Rough figures, taken from calculations and perturbed at random

approximate HSE06 gives Ti on Hf's site next to interstitial H in HfO2 in Pca21 a transition level above valence band (-2/-3) of 4.88 eV.
approximate HSE06 gives the F_O-Mg_Al complex in θ-Al2O3 a transition level above valence band (0/-2) of 6.35 eV.
approximate HSE06 gives C replacing an O atom in β-Ga2O3 a transition level for 0/-1 relative to the VBM of 3.57 eV.